| Compound | Functional | Remark | Result |
|---|---|---|---|
| monolayer PbI2 supported on 1T-TaSe2 | ML-r2SCAN+rVV10 | - | unrelaxed W_sep 0.2 J/m2 |
| XeF4 (10-2)/CaPtF6 (01-12) interface | ML-r2SCAN+rVV10 | this method failed a lab check | work of separation 0.4 J/m2 |